Surrogate-model predictions

We ran surrogate r²SCAN+rVV10 on Pm-3m YbIn(100) on P63/mmc Pt2Si3(10-10) and found that its work of separation per unit area is 2.51 J/m².